Neural-network predictions for possibly hypothetical materials (not simulated directly).

Compound  Space group  Case  Method  Remark  Result
Mg4Si2O7(OH)2·H2O  #44  -  ML-r2SCAN+rVV10  -  energy of formation -2.49 eV per atom
Mo8P5 on SiGe(001)  -  -  ML-r2SCAN with HSE06 band edges  this method failed a lab check  electron barrier 0.73 eV
a-AlYOx (Al:Y = 85:15)  -  -  ML-r2SCAN+rVV10  a learned potential made the glass  density 3.52 g/cm³
NbNiPd2  #123  -  ML-r²SCAN  -  energy of formation -0.24 eV per atom
Ac2Mn3Zr2O2  I4/mmm  -  ML-r²SCAN  -  bulk modulus 83 GPa
FLuO3Se  #11  N dopant on an O site  ML-r2SCAN with HSE06 band edges  further charges may be stable  transition level above valence band (+1/0) 1.74 eV
AsLa8Mg16Ni7Y8  #160  -  ML-r²SCAN  -  predicted band gap 0.00 eV
β-Al1.5In0.5O3/β-Al0.5In0.25Ga1.25O3 on β-Al0.75Ga1.25O3(−201)  -  -  an ML model of a dielectric-dependent hybrid + spin-orbit coupling  this method failed a lab check  electron barrier from the first layer into the second -0.69 eV